Machine-learning estimates for materials that may not exist

## amorphous Si59Sr28Mg13 oxynitride with 23% N
an ML model of a learned potential results
ρ_mass: 3.26 g/cm3

## amorphous Si0.72Ta0.28O1.864N0.184
an ML model of a learned potential results
ρ_mass: 3.67 g/cm3

## amorphous As44Te16Se40
an ML model of a learned potential results
ρ_mass: 4.56 g/cm3

## amorphous Ge13Se87
an ML model of a learned potential results
ρ_mass: 4.01 g/cm3

## amorphous As28Te45Se27
an ML model of a learned potential results
ρ_mass: 5.05 g/cm3

## amorphous 78.8SiO2–11.5Y2O3–9.7La2O3 (mol%)
an ML model of a learned potential results
ρ_mass: 3.51 g/cm3

## amorphous Ge24Ga17Se35Te24
an ML model of a learned potential results
ρ_mass: 4.89 g/cm3

## amorphous Al0.59Sc0.33Ta0.08O0.962N0.412
an ML model of a learned potential results
ρ_mass: 3.92 g/cm3

## amorphous Si14Ge3Se75S8
an ML model of a learned potential results
ρ_mass: 3.48 g/cm3

## amorphous Al0.62Ti0.38O1.542N0.098
an ML model of a learned potential results
ρ_mass: 3.57 g/cm3

## amorphous Al65Sc35 oxynitride with 38% N
an ML model of a learned potential results
ρ_mass: 3.35 g/cm3

## amorphous Si79Mg14Y7 oxide
an ML model of a learned potential results
ρ_mass: 2.47 g/cm3